# Surrogate-model predictions for materials that may not exist

Compound & Theory & n-type Schottky barrier [eV] \\
\hline
Sn(100)/rutile-type GeO$_2$(110) & ML-r2SCAN+rVV10 with HSE06 band edges & 0.53 \\
Li(110)/polar orthorhombic hafnia-type ZrO$_2$(210) & ML-r2SCAN+rVV10 with HSE06 band edges & 0.81 \\
Cd(0001)/KCl(110) & ML-r2SCAN+rVV10 with HSE06 band edges & 2.63 \\
Ga(010) on LiF(110) (rock salt structure) & ML-r2SCAN+rVV10 with HSE06 band edges & 5.98 \\
Ce(001) on ZrO2(110) (polar orthorhombic hafnia structure) & ML-r2SCAN+rVV10 with HSE06 band edges & 1.07 \\
Pd(001) on Hf-ended SrHfO3(101) (orthorhombic perovskite structure) & ML-r2SCAN+rVV10 with HSE06 band edges & 3.25 \\
Tl(0001)/La$_2$SiO$_5$(100) & ML-r2SCAN+rVV10 with HSE06 band edges & 2.51 \\
Pt(111) on AlPO4(10−12) (berlinite structure) & ML-r2SCAN+rVV10 with HSE06 band edges & 3.72 \\
Pd(111)/AlPO$_4$(10$\bar{1}$2) & ML-r2SCAN+rVV10 with HSE06 band edges & 3.44 \\
NiAl(110) on NaTaO3(010) (orthorhombic perovskite structure) & ML-r2SCAN+rVV10 with HSE06 band edges & 0.25 \\
Sn(100) on Zr-ended SrZrO3(010) (orthorhombic perovskite structure) & ML-r2SCAN+rVV10 with HSE06 band edges & 1.74 \\
Pt$_3$Sn(111)/SnO$_2$(110) & ML-r2SCAN+rVV10 with HSE06 band edges & 0.15 \\
V(110) on Ga2O3(100) (β-gallia structure) & ML-r2SCAN+rVV10 with HSE06 band edges & 0.11 \\
Cd(0001)/K-terminated KMgF$_3$(001) & ML-r2SCAN+rVV10 with HSE06 band edges & 4.78 \\
Ni(001)/MgTiO$_3$(10$\bar{1}$4) & ML-r2SCAN+rVV10 with HSE06 band edges & 1.23 \\
Pb(111)/BaF$_2$(111) & ML-r2SCAN+rVV10 with HSE06 band edges & 3.37 \\
Al(001)/Mg$_2$SiO$_4$(100) & ML-r2SCAN+rVV10 with HSE06 band edges & 2.71 \\
Sr(111)/quartz-type SiO$_2$(0001) & ML-r2SCAN+rVV10 with HSE06 band edges & 0.81 \\
Zn(0001) on Al2SiO5(101) (andalusite structure) & ML-r2SCAN+rVV10 with HSE06 band edges & 2.52 \\
Nb(110) on LaPO4(001) (monazite structure) & ML-r2SCAN+rVV10 with HSE06 band edges & 2.55 \\
Fe(110) on Li3PO4(010) (lithiophosphate structure) & ML-r2SCAN+rVV10 with HSE06 band edges & 3.86 \\
In(101)/YAlO$_3$(010) & ML-r2SCAN+rVV10 with HSE06 band edges & 3.52 \\
Ce(001)/LiYF$_4$(112) & ML-r2SCAN+rVV10 with HSE06 band edges & 2.67 \\
TiN(001)/YAlO$_3$(100) & ML-r2SCAN+rVV10 with HSE06 band edges & 2.50 \\
Mo(110) on BeAl2O4(100) (olivine structure) & ML-r2SCAN+rVV10 with HSE06 band edges & 4.62 \\
Rh(001)/CaTiO$_3$(001) & ML-r2SCAN+rVV10 with HSE06 band edges & 0.55 \\
Fe(110)/Al$_2$SiO$_5$(001) & ML-r2SCAN+rVV10 with HSE06 band edges & 3.39 \\
TiN(001)/HfGeO$_4$(112) & ML-r2SCAN+rVV10 with HSE06 band edges & 2.24 \\
Fe(110)/NaF(001) & ML-r2SCAN+rVV10 with HSE06 band edges & 3.39 \\
Pt(111)/rutile-type GeO$_2$(100) & ML-r2SCAN+rVV10 with HSE06 band edges & 0.17 \\
Sn(100)/WO$_3$(010) & ML-r2SCAN+rVV10 with HSE06 band edges & 0.01 \\
AgMg(110)/MgAl$_2$O$_4$(001) & ML-r2SCAN+rVV10 with HSE06 band edges & 2.50 \\